Estimated by a model fitted to DFT

cubic La(100)/tetragonal HfO2(101) interface; surrogate r²SCAN+rVV10 (remark: this method failed a lab check: work of separation); W_sep 1.62 J m-2
cubic ZrIr3(100)/cubic HfRu(111) interface; surrogate r²SCAN+rVV10; W_sep 5 J m-2